Machine-learning estimates, not calculations

Crystal, Symmetry, System, Functional, Remark, Result
hexagonal La2O3, -, Fe on the La site paired with substitutional Zn on the La sublattice, estimated HSE06, -, pair binding energy at total charge 0 0.5 eV
silicon, -, Mn interstitial directly beside Si at an interstitial site, estimated HSE06, shallow levels aren't counted, transition level above valence band (0/-1) 1.13 eV
4H-silicon carbide, -, Fe in an interstitial position next to vanadium in an interstitial position, ML-estimated DFT-HSE06, shallow levels aren't counted, (0/1-) defect level above the top of the valence band 3.04 eV
α-quartz SiO2, -, Al_Si substitutional defect as a nearest neighbour of interstitial O, surrogate HSE06, shallow levels aren't counted, transition level for -1/-3 relative to the VBM 5.19 eV
bixbyite In2O3, Ia-3, complex of a single Te atom replacing O and Zr on the In sublattice at nearest-neighbour separation, ML-estimated HSE06, shallow levels aren't counted, transition level above valence band (+3/+1) 1.01 eV
fluorite CeO2, -, nearest-neighbour pair of the Sn-on-Ce substitution and Mn occupying one Ce site, ML-estimated HSE06, shallow levels aren't counted, location of ε(0/-1) above the valence band edge 1.85 eV
diamond, -, empty C lattice site directly beside the Se_C substitutional defect, ML-HSE06, shallow levels aren't counted, thermodynamic charge transition level (+1/0) from the valence band 1.09 eV
polar orthorhombic HfO2, -, In on Hf's site next to Lu on Hf's site, surrogate HSE06, -, binding energy of the neutral pair 0.79 eV
bulk hexagonal BN, -, In occupying one B site and Y on the B sublattice on neighbouring sites, surrogate HSE06, shallow levels aren't counted, thermodynamic +2/+1 level above the valence band 0.13 eV
β-Si3N4, -, Fe_Si-Mg_Si complex, estimated HSE06, shallow levels aren't counted, transition level for -1/-2 relative to the VBM 1.59 eV
zinc-blende CdTe, F-43m, 1NN complex of the Si_Cd substitutional defect with a single In atom replacing Cd, estimated HSE06, shallow levels aren't counted, ε(+3/+1) above the valence band maximum 1 eV
HfSiO4, I41/amd, Al_Si-B_Hf pair, ML-predicted HSE06, -, binding energy (attraction positive) for Al_Si(-1) + B_Hf(-2) → Al_Si–B_Hf(-3) -0.25 eV
germanium, -, -2 state of H_Ge with a neighbouring V_Ge, ML-predicted r2SCAN, -, migration barrier 1.54 eV
orthorhombic Si2N2O, -, -1 state of interstitial Co atoms, surrogate r2SCAN, -, migration barrier 0.67 eV
rutile SnO2, -, sulfur on the oxygen site beside an I_O substitution, ML-HSE06, -, pair binding energy at total charge +7 -1.04 eV
wurtzite GaN, -, Hf at a site normally held by Ga immediately neighbouring one As atom in place of a host N atom, ML-HSE06, -, binding energy (positive if they attract) (between neutral defects) -0.17 eV